## V (100) contact to phosphorene monolayer
ML-r²SCAN+rVV10 with HSE06 band edges results
remark: this method failed a lab check
φ$_{Bn}$: 1.01 eV

## Gd$_3$BiO$_3$ (20-1) (C2/m) deposited on PbI$_2$ (0001) (P6$_3$mc) [4H polytype]
ML-r²SCAN+rVV10 results
remark: this method failed a lab check
interfacial work of separation: 0.52 J m-2

## BHf$_5$Sn$_3$ (space group P6$_3$/mcm)
ML-r2SCAN meta-GGA results
shear elastic modulus: 85 GPa

## Ba$_5$Bi$_3$O$_{26}$Re$_2$Te$_3$ (space group P3m1)
ML-r2SCAN meta-GGA results
bulk modulus: 84 GPa

## LiN$_2$O$_6$Rb (space group R-3)
ML-r²SCAN+U results
shear elastic modulus: 11.2 GPa

## interface of In$_{0.4375}$Ga$_{0.5625}$As$_{0.25}$P$_{0.75}$ with Al$_{0.875}$Ga$_{0.125}$As$_{0.5}$P$_{0.5}$, pseudomorphic on AlAs(001)
ML-HSE06 with spin–orbit coupling results
remark: this method failed a lab check
CBM of Al$_{0.875}$Ga$_{0.125}$As$_{0.5}$P$_{0.5}$ relative to In$_{0.4375}$Ga$_{0.5625}$As$_{0.25}$P$_{0.75}$: -0.09 eV

## O$_8$SnTiZr$_2$ (space group P2)
ML-r2SCAN meta-GGA results
shear elastic modulus: 73 GPa

## Ag$_6$O$_7$Ru$_2$ (space group P2$_1$)
ML-r2SCAN meta-GGA results
hole effective mass: 5.4 m_0